Properties predicted by machine learning for materials that may not exist (not calculations):

We ran an ML model of a dielectric-dependent hybrid + spin-orbit coupling on KTa0.5Nb0.5O3/KTa0.5Sb0.5O3 on KTa0.25Sb0.75O3(001) (remark: this method failed a lab check) and found that its valence band offset of KTa₀.₅Nb₀.₅O₃ with respect to KTa₀.₅Sb₀.₅O₃ is 0.45 eV.
When non-crystalline ZrO₂-SiO₂-HfO₂ (20 mol% SiO₂ and 8 mol% HfO₂, balance ZrO₂) is calculated with ML-r2SCAN with HSE06's shift (remark: a learned potential made the glass; this method failed a lab check), the estimated optical band gap Eg from the Tauc plot is 5.26 eV.
When neutral Vac_Ga in cubic V₂MnCo₃Ga₂ in Pn3̄m, cubic (Ga-rich limit) is calculated with ML-r2SCAN, the E_f is 2.94 eV.
When rhombohedral YBe₂NiGe₄ in R3m, rhombohedral is calculated with ML-r2SCAN (remark: without LO-TO splitting), the highest optical phonon frequency at Γ is 522 cm-1.
We ran ML-r2SCAN on monoclinic CsTbP₄O₁₂ in P2₁, monoclinic and found that its formation enthalpy is -2.69 eV atom⁻¹.
When the (11-20) surface of Ag11Zn9 in R3m is calculated with ML-BEEF-vdW, on RPBE's structures, the BEEF-vdW oxygen adsorption energy E_ads is 0.24 eV.
When the (101̄0) face of hexagonal HfMn₂P₂ in P6₃/mmc, hexagonal is calculated with ML-r2SCAN, the electron work function is 4.34 eV.
We ran ML-r2SCAN+rVV10 with HSE06 band edges on the monoclinic Ag₂SiS₃ (001)/high-temperature BaGeO₃ (001) interface and found that its valence band offset of Ag₂SiS₃ with respect to BaGeO₃ is 1.82 eV.